Values estimated by a neural network for known or invented materials:

an ML model of the study of adsorption in HSE06+D4 (starting from r²SCAN's structures) gives a SnSe2(0001) slab (P6_3/mmc, #194) an O adsorption energy (HSE06+D4) of 2.56 eV. ML-r²SCAN+rVV10 with HSE06 band edges gives a PrCd(100)/cubic ZrO2(111) Schottky contact (remark: this method failed a lab check; 4f levels left out) an n-type Schottky barrier of 0.55 eV. ML-RPBE gives a Tm2GeSe(10-14) slab (R-3m, #166) an energy of nitrogen adsorption with the revised Perdew–Burke–Ernzerhof (RPBE) functional of -0.09 eV. an ML model of a dielectric-dependent hybrid+SOC predicts that the β-Al1.25In0.25Ga0.5O3/β-Ga1.5In0.5O3 heterojunction, pseudomorphic on β-Ga2O3(010) (remark: this method failed a lab check) has a valence band offset E_v(first layer) − E_v(second layer) of -0.18 eV. ML-r²SCAN+rVV10 gives Rh(001) on a SrSnO3(001) substrate (remark: this method failed a lab check) a work of separation of 2.15 J/m². ML-r²SCAN+D4 predicts that an Y2N(10-11) slab (R-3m, #166) has a work function of 3.13 eV. ML-r2SCAN meta-GGA gives AgZn on β-Ga2O3(-201) an interfacial energy of 0.77 J/m². ML-r2SCAN meta-GGA predicts that CaLiAsO4 (P31c, #159) has a G of 36.4 GPa. ML-GGA-PBEsol gives Fe4Sb2O9 (Pnn2, #34) an E_form of -1.39 eV/atom. ML-r²SCAN+rVV10 predicts that an Ag2F(10-10)/SiO2(100) (I-42d) junction (remark: this method failed a lab check) has a work of separation of 2.02 J/m². ML-r2SCAN meta-GGA predicts that a SnSi2O6(011) slab (P2_12_12, #18) has an E_vac − E_VBM of 7.83 eV. ML-r²SCAN+rVV10 with HSE06 band edges gives a film of KCl(100) on Sc4C3(110) a valence band offset E_v(film) − E_v(substrate) of -5.70 eV. ML-r2SCAN meta-GGA gives Ga13Zn15Al5 (C2/m, #12) a K_0 of 73 GPa. ML-HSE06 hybrid DFT predicts that Y incorporated on the Cd sublattice in BeCd4Se5 (R3m, #160) (remark: further charges may be stable) has a (0/1+) donor level above the valence band of 1.77 eV. ML-r2SCAN meta-GGA predicts that ordered CsYAsSe1.5S1.5 (P2_1/c, #14) has an E_form of -1.49 eV/atom. ML-r²SCAN+rVV10 with HSE06 band edges predicts that a film of GdNbO4(110) on ScAl3N4(010) [wurtzite (11-20)] (remark: 4f levels left out) has a valence band offset E_v(film) − E_v(substrate) of -1.26 eV. ML-r2SCAN meta-GGA gives Fr3Cs6Lu2B2Ru3O18 (Pm) an electron effective mass of 12.4 m₀. ML-r2SCAN meta-GGA gives amorphous Cu0.63P0.21Fe0.16 (remark: a learned potential made the glass; the modulus is about 15% above a fully relaxed glass's) an E-modulus of 95 GPa. ML-r²SCAN+rVV10 with HSE06 band edges gives P-3m1 TiTe2(0001) on Pnma Sn2S3(001) (remark: this method failed a lab check) an n-type Schottky barrier of 0.64 eV. ML-DD-r²SCANH with spin-orbit coupling gives CdLi2Cl4 (Fd-3m, #227) a predicted bandgap of 6.89 eV. ML-r²SCAN with HSE06 band edges gives ScAu on AlP(001) (remark: this method failed a lab check) an n-type Schottky barrier of 0.30 eV. ML-r²SCAN with HSE06 band edges predicts that F incorporated on the S sublattice in ScZn2AuS4 (I-42m, #121) (in the growth regime where the defect forms most readily) (remark: further charges may be stable) has a defect formation energy at mid-gap of 1.66 eV. ML-r2SCAN meta-GGA gives a BiInPd6(221) slab (P4/mmm, #123) a surface energy γ of 1.26 J/m². ML-r²SCAN+rVV10 with HSE06 band edges predicts that Pb incorporated on the Tl sublattice in GaTlAg2Te4 (I-4, #82) (remark: further charges may be stable) has a (0/1+) donor level above the valence band of 0.30 eV.